Estimated by a model fitted to DFT

1. P63/mmc Ru(0001) on I-42m Ag2BaGeS4(001): surrogate r2SCAN+rVV10 (remark: this method failed a lab check: work of separation) work per unit area to separate the interface into two free surfaces 2 J/m²
2. P2₁/m V₂O₅(001) on a Fddd Ag₂SeO₄(001) substrate: surrogate r2SCAN+rVV10 work per unit area to separate the interface into two free surfaces 0.4 J/m²
3. P6₃/mcm Zr₅Ge₃(101̄0) on a P4̄m2 Ga₂AsP(100) [zincblende (110)] substrate: surrogate r2SCAN+rVV10 (remark: this method failed a lab check: work of separation) work per unit area to separate the interface into two free surfaces 2.6 J/m²
4. Pm3̄m BaMoO₃(100) on an I4₁/amd BaCu₂O₂(001) substrate: surrogate r2SCAN+rVV10 (remark: this method failed a lab check: work of separation) work per unit area to separate the interface into two free surfaces 2.5 J/m²
5. Pm3̄m HfRu(100) on an I4/mcm Ni₂B(211) substrate: surrogate r2SCAN+rVV10 work per unit area to separate the interface into two free surfaces 5.1 J/m²
6. R3̄m Bi(0001) on a P6̄m2 NbN(101̄0) substrate: surrogate r2SCAN+rVV10 work per unit area to separate the interface into two free surfaces 0.6 J/m²
7. Pnma IrSi(011) on a P6₃/m Nb₃S₄(112̄0) substrate: surrogate r2SCAN+rVV10 work per unit area to separate the interface into two free surfaces 1.3 J/m²
8. P4/nmm HfSiS(001) on a Cmcm ZrSi₂(001) substrate: surrogate r2SCAN+rVV10 work per unit area to separate the interface into two free surfaces 0.8 J/m²